However they are worded, all statements below give machine-learned estimates of the named method's results, not calculations or measurements. Some random noise has been added.

At the ML-hybrid DFT (HSE06) level, the pairing energy for neutral defects (isolated defects minus complex) for an Al vacancy adjacent to Li at an interstitial site (V_Al–Li_i) in corundum (Al2O3) is 8.1 eV.
Note on the C_{Si}-Ni_{i} associate in zinc-blende SiGe (an ordered alloy): binding energy (positive if bound) for neutral pair from neutral constituents with ML-hybrid DFT (HSE06) is 0.45 eV.
We consider Be substituting for Zr next to W substituting for Zr in monoclinic zirconium oxide, for which the ML-hybrid DFT (HSE06) binding energy (positive if they attract) (between neutral defects) is 1.9 eV.
Using ML-DFT (r2SCAN), we find that the interfacial segregation energy for chromium at an interstitial site located at the Si(100)/YRh boundary (remark: an idealized interface) is -1.5 eV.
At the ML-hybrid DFT (HSE06) level, the association energy (energy cost of separating the pair) for neutral pair from neutral constituents for a complex of the Hf interstitial and a Be substitutional in α-Ge is 1.78 eV.
Q: What is the ML-hybrid DFT (HSE06) binding energy (positive if they attract) (between neutral defects) for the Na_Si-Co_i complex in zinc-blende SiGe (F-43m, no. 216, ordered arrangement of the alloy atoms)? A: 2.3 eV.
With ML-r²SCAN+rVV10, the impurity-modified work of separation for a film of V(110) on orthorhombic perovskite-type LaInO3(100) with phosphorus at a dose of 1.1e15 cm^-2 at the interface (remark: this method failed a lab check: a work of adhesion's change between two substrates) is about 1.2 J/m².
Applied to an interstitial platinum atom in the interfacial region of LaPd3/Si(100) (remark: an idealized interface), ML-DFT (r2SCAN) gives the dopant segregation energy as -2.4 eV.
Note that the ML-hybrid DFT (HSE06) pairing energy for neutral defects (positive if bound) for interstitial vanadium next to interstitial Zn in 2H-WSe2 (P63/mmc) is 0.9 eV.
Method: ML-hybrid DFT (HSE06); property: defect-defect binding energy; structure: substitutional silicon on the W site directly beside the nickel adatom in WSe2 monolayer (remark: all defects neutral); value: about 3.2 eV.
Entry for the B_i defect sitting between the Hf5Si3 film and the SiGe(110) surface (remark: an idealized interface): ML-DFT (r2SCAN) minimum segregation energy (interface minus semiconductor interior, at the most favourable site) = -3.4 eV.
Q: What is the ML-DFT (r2SCAN) interfacial segregation energy (energy at the preferred interface site, taking the semiconductor interior as zero) for the gallium-on-Si substitution placed at the TiAl (L10)-on-SiGe(110) interface (remark: an idealized interface)? A: about -0.5 eV.
The relaxed separation work for the Ni(001)/rock salt-type LiF(110) junction incorporating 8.2e14 fluorine atoms per square centimetre (remark: this method failed a lab check: a work of adhesion's change between two substrates), according to ML-r²SCAN+rVV10, is about 0.7 J/m².
The ML-DFT (r2SCAN) number for the segregation energy (best interface site versus semiconductor bulk, negative values favour pile-up) of the sodium interstitial at the interface of Si(100) with an overlayer of a-HfSiO4 (remark: an idealized interface; a learned potential made the glass) is -3.67 eV.
If ML-DFT (r2SCAN) is used for an interstitial copper atom at the Si(111) face beneath a layer of Cu (remark: an idealized interface), the resulting segregation energy (final minus initial energy as the dopant leaves the semiconductor interior for the best interface site) is -1.00 eV.
For substitutional beryllium located at the Ge(100)/Ca5Ge3 boundary (remark: an idealized interface), the segregation energy (best interface site versus semiconductor bulk, negative values favour pile-up) expected from ML-DFT (r2SCAN) is -1.18 eV.
With exchange and correlation described by ML-DFT (r2SCAN), the segregation energy (dopant energy at the best interface site minus that inside the semiconductor) for RhGe on SiGe(110) with vanadium at an interstitial site at the interface (remark: an idealized interface) is -1.2 eV.
